Calculated results with some random noise added

GaN (gallium nitride), As atom occupying a N lattice site next to a Cd atom occupying a Ga lattice site | approximate hybrid DFT (HSE06) (remark: As_N–Cd_Ga(+3) can rearrange into a lower defect; As_N–Cd_Ga can rearrange into a lower defect) | charge-state transition level (+1/+3) referenced to the VBM: -0.03 eV